Machine-learning estimates, not calculations

With ML-HSE06, we obtain for the 1NN complex of a single Cl atom replacing O with one F atom in an interstitial position in β-Ga2O3 (C2/m) a binding energy (positive if they attract) (Cl_O(+1) + F_i(+1) → Cl_O–F_i(+2)) of 0.04 eV.

With ML-predicted HSE06, we obtain for the nearest-neighbour configuration of Li at a site normally held by Hf and substitutional Nb on the Hf site in monoclinic HfO2 (P21/c) (remark: shallow levels aren't counted) a +1/0 thermodynamic level below the CBM of 4.77 eV.

Calculations on Ca on Zr's site next to interstitial Be in baddeleyite (ZrO2) with ML-estimated HSE06 yield a binding energy associated with Ca_Zr(-2) + Be_i(0) → Ca_Zr–Be_i(-2) of 0.32 eV.

Calculations on a complex of a Pd_C substitution and an extra, interstitial Na atom in 4H-SiC with ML-predicted HSE06 yield a fixed-charge binding energy (q = +2) of -0.01 eV.

Calculations on the -1 state of F substituting Si and migrating via a Si vacancy in Si (diamond-cubic) with ML-predicted r2SCAN yield a hopping barrier for long-range diffusion of 2.04 eV.

With ML-HSE06, we obtain for the Na_i-Ni_i pair in α-Al2O3 (remark: shallow levels aren't counted) a 0/-1 level relative to the VBM of 7.48 eV.